These calculated values have been blurred a little, so none is exact.

The predicted metastable transition level below conduction band (+5/+4) for a Lu–C defect pair (Lu_Hf–C_O) in monoclinic HfO2 (P21/c) (remark: the host may rearrange around C_O–Lu_Hf(+5); C_O–Lu_Hf(+5) may not be converged), using approximate HSE06, is about 2.81 eV.
Density functional theory with approximate HSE06 puts the binding energy (positive if they attract) (between neutral defects) for an O–C defect pair (O_i–C_Si) in α-quartz O2Si at 0.9 eV.
Approximate HSE06 | a P–P defect pair (P_In–P_In) in InP | binding energy (positive if they attract) (between neutral defects) | about 0.6 eV
As for the Fd-3m MgAl2O4(110)/Pnma Na2S5(110) heterointerface, the valence offset (film less substrate) with approximate r2SCAN+rVV10 with HSE06 band edges comes out at -2.02 eV.
Using approximate HSE06, we find that the binding energy (positive if they attract) (Ca_Zr(0) + Sr_Zr(0) + h⁺ → Ca_Zr–Sr_Zr(+1)) for a Sr–Ca defect pair (Sr_Zr–Ca_Zr) in monoclinic O2Zr (remark: the host may rearrange around Ca_Zr–Sr_Zr(+1); a lower state of Ca_Zr–Sr_Zr(+1) may be missing; the host may rearrange around Ca_Zr(0); the host may rearrange around Sr_Zr(0)) is about 1.91 eV.
